Estimated by a model fitted to DFT

formula & symmetry & case & method & remark & thermodynamic charge transition level (+5/+3) from the valence band [eV] \\
\hline
monoclinic HfO2 & P21/c & Ta_Hf-C_i pair & surrogate HSE06 & shallow levels aren't counted & 2.53 \\